1. orthorhombic W3Zn3Ge2 (Pmmm): ML-DFT (r2SCAN) cell volume per atom 15 Å³ per atom